Machine-learning estimates, not calculations

Crystal & Functional & Work of separation [J/m²] \\
\hline
R-3c PrAlO3(01-12) on R-3m B6O(01-12) & estimated r²SCAN+rVV10 & 2.73 \\